{"formula": "Ga9Ag2Y3", "sg": "Immm, orthorhombic", "xc": "ML-r2SCAN meta-GGA", "enthalpy of formation [eV/atom]": -0.5}
{"formula": "Mn3Ba3O7", "sg": "Cc, monoclinic", "xc": "ML-r2SCAN meta-GGA", "effective mass (holes) [m0]": 14}